Machine-learning estimates, not calculations

With surrogate r²SCAN+rVV10, we obtain for a film of Mg2GeO4 (111) on Al4C3 (0001) a separation work of 1.75 J m-2.